Properties predicted by machine learning for real and hypothetical materials (not first-principles results).

Crystal  Space group  Functional  ω$_p$ [eV]
tetragonal CrPd$_5$Ba$_2$  I4/mmm, #139  ML-r²SCAN  2.53
orthorhombic SrY$_3$Si$_4$  Imm2, #44  ML-r²SCAN  2.81
monoclinic LaSc$_2$Ga$_5$Pt  C2/m, #12  ML-r²SCAN  2.91
monoclinic TlRuOCl$_4$  C2/m, #12  ML-r²SCAN  2.02